Within ML-hybrid DFT (HSE06), Ca3Ga2N4 (10-1) (#15) (from the bulk band edges) is found to have a VBM depth below vacuum of 3.6 eV.
CuMg4O5 (P-1) was studied in ML-DFT (r2SCAN), where its r2SCAN-calculated ε_inf equals 3.8.
the β-Al0.25In0.5Ga1.25O3/β-AlIn0.5Ga0.5O3 heterojunction (substrate: β-Ga2O3(−201)) was studied in an ML model of a dielectric-dependent hybrid + spin-orbit coupling (remark: this method failed a lab check), where its valence band offset Ev(β-Al0.25In0.5Ga1.25O3) − Ev(β-AlIn0.5Ga0.5O3) equals 0.2 eV.
A neutral S vacancy in CaCPdS5 (C2/m) (S-rich) was studied in ML-DFT (r2SCAN), where its formation energy E_f equals 0.6 eV.
Within ML-r2SCAN+rVV10, Ca2V2O7(001)/BiNbO4(010) (remark: this method failed a lab check) is found to have an ideal work of separation (W_sep) of 0.7 J/m2.
a bilayer of Mn2Te3 was studied in ML-r2SCAN+rVV10 (remark: this method failed a lab check), where its work of adhesion (Wad) equals 0.47 J/m2.
Within ML-DD-r2SCANH, Ba3Si4P6 (#11) is found to have a predicted energy gap of 1.3 eV.
Interstitial lithium in In3AlO6 (#148) was studied in ML-hybrid DFT (HSE06) (remark: further charges may be stable), where its trap level Et − Ev (0/+) equals 3.3 eV.